Q: What does ML-r2SCAN shifted to the HSE06 gap give for the lanthanum lutetium gallium arsenide La6Lu5Ga9As20 [P-43m]?
A: The optical absorption edge at 1 μm⁻¹ (direct transitions only) is 1.04 eV.

Q: What does ML-r2SCAN+rVV10 with HSE06 band edges give for the W(100) [Im-3m]/tetragonal CaWO4(001) interface, fit 2 (remark: this method failed a lab check)?
A: The Schottky barrier Φ_p is 4.59 eV.

Task: estimate the ML-r2SCAN result for the (010) cryolite-type sodium hexafluoroscandate surface.
Answer: estimated E_g,surf 7.06 eV

Task: estimate the ML-r2SCAN+rVV10 shifted to the HSE06 gap result for the rubidium thallium cerium sulfide Rb3TlCe2S6 [C2/m].
Answer: optical absorption edge at 1 μm⁻¹ (direct transitions only) 1.52 eV